Surrogate-model predictions

SiC (P63mc), 0 state of Hf_Si with a neighbouring V_Si, 4H by surrogate r2SCAN → migration enthalpy 5.3 eV